Properties predicted by machine learning for known or invented materials

compound	space group	system	method	remark	result
rhombohedral V2W3Cr2	#166	-	ML-DFT (r2SCAN)	-	bulk modulus B0 251 GPa
bilayer SnP2S6	-	-	ML-r2SCAN+rVV10	this method failed a lab check	work of adhesion 0.245 J/m^2
glassy SnSbSe (atomic ratio Sn:Sb:Se = 9:41:50)	-	-	ML-r2SCAN+rVV10	a learned potential made the glass	formation energy -0.16 eV atom⁻¹
(110) cubic V3Sn2N surface	#213	-	ML-RPBE	-	H adsorption energy (RPBE) -0.69 eV
Bi (01-12)/LaVO4 (001) stack	-	-	ML-r2SCAN+rVV10 with HSE06 band edges	this method failed a lab check	n-type SBH 0.89 eV
CuLiGe13Si17	Pm	-	ML-DFT (r2SCAN)	-	plasma frequency ωp 1.22 eV
BaP10	Cmc21	C on P's site	ML-hybrid DFT (HSE06)	further charges may be stable	(0/-) acceptor level above the valence band 0.72 eV
orthorhombic B3As2P	#36	As diffusion via vacancies, ion charge: 3, path: the easiest	ML-HSE06 on a learned potential's paths	-	activation energy for migration 2.82 eV
trigonal Th5Si	#165	-	ML-DFT (r2SCAN)	-	shear modulus 34.4 GPa
amorphous Si48La26Mg26 oxynitride with 32% N	-	-	ML-DFT (r2SCAN)	a learned potential made the glass	formation energy -2.52 eV atom⁻¹
orthorhombic K2CuTaS4	#70	-	ML-QSGW	-	estimated energy gap 4.72 eV
melt-quenched amorphous FeCaTi (atomic ratio Fe:Ca:Ti = 76:14:10)	-	-	ML-DFT (r2SCAN)	a learned potential made the glass	mass per unit volume 5.79 g cm⁻³
Tl3Nb/a-HfSiO4 stack	-	-	ML-DFT (r2SCAN)	a learned potential made the glass	W_sep (unrelaxed) 0.27 J/m^2
PbSnO3/SrZr0.25Ti0.75O3 on LaScO3(001)	-	-	an ML model of a dielectric-dependent hybrid + spin-orbit coupling	this method failed a lab check	ΔEv (PbSnO3 relative to SrZr0.25Ti0.75O3) 0.43 eV
KVSi2O6	Pnma	-	ML-r2SCAN+rVV10	-	bulk modulus B0 78 GPa
single-layer ZrS2 contacted by Mo (111)	-	-	ML-r2SCAN+rVV10	-	Wad (unrelaxed) 2.56 J/m^2